Estimates for ideal, clean interfaces

With ML-predicted r2SCAN+rVV10, we obtain for P6/mmm HfB2(0001) on Fm-3m DyH2(111) a work of separation of 3.3 J/m². Calculations on a titanium aluminum carbide 312 (0001)/neodymium hexaboride (111) stack with ML-predicted r2SCAN+rVV10 yield a work of separation of 3.8 J/m². Calculations on R3m GeTe(11-20) on Fm-3m SrSe(100) with ML-predicted r2SCAN+rVV10 yield a work of separation of 0.4 J/m². Calculations on a gold(110)/platinum silicide (100) stack with ML-predicted r2SCAN+rVV10 yield a work of separation of 2.6 J/m². Calculations on a magnesium(10-10)/4H silicon carbide (0001)A stack with ML-predicted r2SCAN+rVV10 (remark: this method failed a lab check: work of separation) yield a work of separation of 3.1 J/m². Calculations on a silver(100)/strontium peroxide (001) stack with ML-predicted r2SCAN+rVV10 (remark: this method failed a lab check: work of separation) yield a work of separation of 0.8 J/m². With ML-predicted r2SCAN+rVV10, we obtain for Pm-3m HoHg(111) on P63/mmc AlTi4N3(0001) a work of separation of 3.1 J/m². With ML-predicted r2SCAN+rVV10, we obtain for a tantalum tetratelluride (110)/gallium phosphide (110) stack (remark: this method failed a lab check: work of separation) a work of separation of 0.5 J/m².